Formula & Space group & Case & Functional & Surface energy [J/m2] \\
\hline
LiCo(PO4)(OH) & P-1 & (010) surface & ML-r2SCAN & 0.8 \\